Learned estimates of DFT results for known or invented materials

We ran ML-r2SCAN+D3 on amorphous As19Ga7Ge8Se57S9 (remark: a learned potential made the glass) and found that its E_form is -0.2 eV/atom.

When amorphous Si0.7Sr0.23Mg0.07O1.7 is calculated with ML-DFT-r2SCAN (remark: a learned potential made the glass), the E_form is -3.0 eV/atom.